Neural-network predictions for materials that may not exist (not calculations):

ML-r2SCAN+rVV10 run on melt-quenched amorphous 56Bi2O3·32Lu2O3·12Ga2O3 (remark: a learned potential made the glass) finished: energy of formation from the elements = -2.15 eV atom⁻¹
ML-r2SCAN+rVV10 run on amorphous Sr61N39 oxide (remark: a learned potential made the glass) finished: energy of formation from the elements = -2.35 eV atom⁻¹
ML-r2SCAN+rVV10 run on amorphous As20In80 (remark: a learned potential made the glass) finished: energy of formation from the elements = -0.02 eV atom⁻¹
ML-r2SCAN+rVV10 run on melt-quenched amorphous Sr13N15H72 (2.139 g/cc) (remark: a learned potential made the glass) finished: energy of formation from the elements = -0.56 eV atom⁻¹